Estimates from a network trained on simulations for real and hypothetical materials

Crystal, Method, Remark, Predicted Tauc optical gap [eV]
"a-Ta2O5-HfO2-Nb2O5-Sc2O3 (30.8 mol% Ta2O5, 20.8 mol% Nb2O5 and 2.3 mol% Sc2O3, balance HfO2)", ML-r2SCAN with HSE06's shift, a learned potential made the glass; this method failed a lab check, 4.44
a-Hf0.55La0.23Y0.22OxNy (N/(N+O) = 0.3), ML-r2SCAN with HSE06's shift, a learned potential made the glass; this method failed a lab check, 3.56
"a-Nb2O5-TiO2-Al2O3 (41.1 mol% Nb2O5 and 14 mol% Al2O3, balance TiO2)", ML-r2SCAN with HSE06's shift, a learned potential made the glass; this method failed a lab check, 4.16
a-P41S24Se35, ML-r2SCAN with HSE06's shift, a learned potential made the glass; this method failed a lab check, 1.99
amorphous La71Al18Sc11 oxide, ML-r2SCAN with HSE06's shift, a learned potential made the glass; this method failed a lab check, 5.19
a-Y0.88Si0.12O1.56, ML-r2SCAN with HSE06's shift, a learned potential made the glass; this method failed a lab check, 5.41
amorphous Ta69Si19Nb12 oxide, ML-r2SCAN with HSE06's shift, a learned potential made the glass; this method failed a lab check, 4.61
"a-HfO2-BaO (32 mol% BaO, balance HfO2)", ML-r2SCAN with HSE06's shift, a learned potential made the glass; this method failed a lab check, 5.42
a-Hf25S27Te8Zn40, ML-r2SCAN with HSE06's shift, a learned potential made the glass; this method failed a lab check, 2.23
"a-P2O5-Y2O3-ZrO2 (33.6 mol% P2O5 and 30.3 mol% Y2O3, balance ZrO2)", ML-r2SCAN with HSE06's shift, a learned potential made the glass; this method failed a lab check, 5.77
amorphous Si71Ba29 oxynitride with 36% N, ML-r2SCAN with HSE06's shift, a learned potential made the glass; this method failed a lab check, 4.81
a-Si0.39Ta0.24Al0.23Ga0.14OxNy (N/(N+O) = 0.61), ML-r2SCAN with HSE06's shift, a learned potential made the glass; this method failed a lab check, 3.62
"a-SiO2-Bi2O3 (29 mol% Bi2O3, balance SiO2)", ML-r2SCAN with HSE06's shift, a learned potential made the glass; this method failed a lab check, 4.19
amorphous Si74Sr21In5 oxide, ML-r2SCAN with HSE06's shift, a learned potential made the glass; this method failed a lab check, 5.66
a-W0.87Ba0.13O2.74, ML-r2SCAN with HSE06's shift, a learned potential made the glass; this method failed a lab check, 4.11
amorphous Si47Co34La19 oxide, ML-r2SCAN with HSE06's shift, a learned potential made the glass; this method failed a lab check, 4.50
"a-PbO-ZrO2 (41 mol% ZrO2, balance PbO)", ML-r2SCAN with HSE06's shift, a learned potential made the glass; this method failed a lab check, 2.98
a-Hf0.88Al0.12OxNy (N/(N+O) = 0.2), ML-r2SCAN with HSE06's shift, a learned potential made the glass; this method failed a lab check, 4.01
a-Ge49S42Sb3Se6, ML-r2SCAN with HSE06's shift, a learned potential made the glass; this method failed a lab check, 0.85
a-Ga51S49, ML-r2SCAN with HSE06's shift, a learned potential made the glass; this method failed a lab check, 2.25
amorphous Ge31S32Te37, ML-r2SCAN with HSE06's shift, a learned potential made the glass; this method failed a lab check, 0.85
amorphous Sn61Ti26Ge13 oxynitride with 40% N, ML-r2SCAN with HSE06's shift, a learned potential made the glass; this method failed a lab check, 2.54
a-Bi0.79Ti0.21O1.605, ML-r2SCAN with HSE06's shift, a learned potential made the glass; this method failed a lab check, 3.27
a-As22Ge14P14Te50, ML-r2SCAN with HSE06's shift, a learned potential made the glass; this method failed a lab check, 0.60